# A fitted model's guesses for materials that may not exist (not simulated directly)

When Ag3 Au9 Ni3 Sn7 Y2 [No. 164] is calculated with ML-r2SCAN meta-GGA, the (ρλ)_max (worst transport axis) is 28 ×10⁻¹⁶ Ω m².

We ran ML-r2SCAN meta-GGA on Ga3 Hf4 Pd1 [No. 25] and found that its (ρλ)_max (worst transport axis) is 40 ×10⁻¹⁶ Ω m².

We ran ML-r2SCAN meta-GGA on Co2 Pd4 Sc9 Sn1 Sr3 [No. 63] and found that its (ρλ)_max (worst transport axis) is 72 ×10⁻¹⁶ Ω m².

When Ag5 Bi1 Rh6 [No. 71] is calculated with ML-r2SCAN meta-GGA, the (ρλ)_max (worst transport axis) is 16 ×10⁻¹⁶ Ω m².

We ran ML-r2SCAN meta-GGA on Pt4 Rh1 W1 [No. 12] and found that its (ρλ)_max (worst transport axis) is 12 ×10⁻¹⁶ Ω m².

We ran ML-r2SCAN+rVV10 on Ag8 Ca3 Sr7 Ti2 [No. 10] and found that its (ρλ)_max (worst transport axis) is 56 ×10⁻¹⁶ Ω m².

We ran ML-r2SCAN meta-GGA on Fe1 N7 Sc3 Zn10 [No. 53] and found that its (ρλ)_max (worst transport axis) is 350 ×10⁻¹⁶ Ω m².

We ran ML-r2SCAN+rVV10 on InAlSe2 [I4/mcm] and found that its (ρλ)_max (worst transport axis) is 324 ×10⁻¹⁶ Ω m².

When As2 P1 Sb1 [No. 6] is calculated with ML-r2SCAN meta-GGA, the (ρλ)_max (worst transport axis) is 161 ×10⁻¹⁶ Ω m².

When Ba1 In2 La1 O4 [No. 166] is calculated with ML-r2SCAN meta-GGA, the (ρλ)_max (worst transport axis) is 212 ×10⁻¹⁶ Ω m².

We ran ML-r2SCAN meta-GGA on Ba2 La2 Ru1 [No. 123] and found that its (ρλ)_max (worst transport axis) is 40 ×10⁻¹⁶ Ω m².

We ran ML-r2SCAN meta-GGA on Au1 Ga3 Ge2 La3 [No. 189] and found that its (ρλ)_max (worst transport axis) is 29 ×10⁻¹⁶ Ω m².

When Ge1 S3 Sc4 [No. 58] is calculated with ML-r2SCAN meta-GGA, the (ρλ)_max (worst transport axis) is 20 ×10⁻¹⁶ Ω m².

When C1 La2 Sb2 Y2 [No. 139] is calculated with ML-r2SCAN+rVV10, the (ρλ)_max (worst transport axis) is 28 ×10⁻¹⁶ Ω m².

We ran ML-r2SCAN meta-GGA on Ni7 Ru5 [No. 12] and found that its (ρλ)_max (worst transport axis) is 14 ×10⁻¹⁶ Ω m².

When Mg4 Pd1 Y1 [No. 189] is calculated with ML-r2SCAN meta-GGA, the (ρλ)_max (worst transport axis) is 24 ×10⁻¹⁶ Ω m².

We ran ML-r2SCAN meta-GGA on La2 Ru1 Sr1 Y1 [No. 123] and found that its (ρλ)_max (worst transport axis) is 27 ×10⁻¹⁶ Ω m².

When Mg2 Sr2 Zn15 [No. 166] is calculated with ML-r2SCAN meta-GGA, the (ρλ)_max (worst transport axis) is 18 ×10⁻¹⁶ Ω m².

When Al3 Mn2 Re2 [No. 12] is calculated with ML-r2SCAN meta-GGA, the (ρλ)_max (worst transport axis) is 41 ×10⁻¹⁶ Ω m².

We ran ML-r2SCAN meta-GGA on Au9 Cu1 Sb2 [No. 123] and found that its (ρλ)_max (worst transport axis) is 15 ×10⁻¹⁶ Ω m².

When Ca2 Ir1 Rh1 Si2 [No. 72] is calculated with ML-r2SCAN meta-GGA, the (ρλ)_max (worst transport axis) is 25 ×10⁻¹⁶ Ω m².

We ran ML-r2SCAN meta-GGA on Cu4 Pd2 Zn15 Zr3 [No. 1] and found that its (ρλ)_max (worst transport axis) is 28 ×10⁻¹⁶ Ω m².

We ran ML-r2SCAN meta-GGA on Cu2 S3 U1 [No. 12] and found that its (ρλ)_max (worst transport axis) is 405 ×10⁻¹⁶ Ω m².

When Hf2NbAl2Ga4Ir3 [Imm2] is calculated with ML-r2SCAN meta-GGA, the (ρλ)_max (worst transport axis) is 62 ×10⁻¹⁶ Ω m².